Surrogate-model predictions

formula	space group	system	method	result
wurtzite GaN	P63mc	Y occupying one Ga site immediately neighbouring one H atom in an interstitial position	surrogate HSE06	energy gain upon Y_Ga(0) + H_i(-1) → Y_Ga–H_i(-1) 0.55 eV
cubic Y2O3	Ia-3	nearest-neighbour pair of the Ba-on-Y substitution and Cu on the Y sublattice	ML-HSE06	fixed-charge binding energy for Ba_Y(-1) + Cu_Y(0) → Ba_Y–Cu_Y(-1) 0.95 eV
bixbyite In2O3	-	Ti-on-In substitution next to Co at an interstitial site	ML-estimated HSE06	binding energy (positive if they attract) (between neutral defects) -0.24 eV
hexagonal La2O3	-	Ni_La-V_O pair	surrogate HSE06	reaction energy gain for Ni_La(-1) + v_O(0) → Ni_La–v_O(-1) 1.05 eV
rutile SnO2	-	Zn substituting for Sn in the first coordination shell of the Hf_Sn substitutional defect	estimated HSE06	binding energy (positive if they attract) (Hf_Sn(0) + Zn_Sn(-2) → Hf_Sn–Zn_Sn(-2)) 0.31 eV
rock-salt MgO	-	complex of a C_Mg substitution and C at an O site	ML-predicted HSE06	binding energy with the Fermi level at mid-gap 4.59 eV
zinc-blende InP	-	Ga on P's site next to Sc on In's site	ML-predicted HSE06	binding energy (positive if they attract) (Ga_P(-1) + Sc_In(0) → Ga_P–Sc_In(-1)) 0.13 eV
zinc-blende GaP	-	molybdenum replacing a gallium atom beside a germanium atom occupying a gallium site	estimated HSE06	charge-neutral pair binding energy 0.88 eV
zinc-blende GaAs	-	substitutional lanthanum on the gallium sublattice paired with interstitial chromium	estimated HSE06	complex binding energy for total charge 0 0.23 eV
β-Si3N4	-	first-neighbour pair formed by Na at an interstitial site and the Mg-on-Si substitution	estimated HSE06	pair binding energy at total charge +1 0.56 eV
rutile GeO2	-	As occupying one Ge site paired with the Ga_O substitutional defect at nearest-neighbour distance	estimated HSE06	binding energy (positive if they attract) (As_Ge(+1) + Ga_O(-1) → As_Ge–Ga_O(0)) 1.3 eV
C	Fd-3m	F on C's site next to S on C's site	surrogate HSE06	complex binding energy for total charge 0 6.82 eV
fluorite CeO2	-	nearest-neighbour configuration of the Cr interstitial and an interstitial Be atom	ML-predicted HSE06	energy gain upon Be_i(+2) + Cr_i(0) → Be_i–Cr_i(+2) 0.62 eV
BN	F-43m	Y_B-V_N complex	ML-predicted HSE06	Fermi-level-dependent binding energy at the valence band's top 3.16 eV
monoclinic HfO2	P21/c	Mo on Hf's site next to interstitial H	ML-predicted HSE06	binding energy (positive if they attract) (Mo_Hf(+2) + H_i(+1) → Mo_Hf–H_i(+3)) -0.36 eV
diamond-cubic Ge	-	Mn at an interstitial site in the first coordination shell of one F atom in an interstitial position	ML-HSE06	binding energy at E_F = the conduction band's bottom 0.61 eV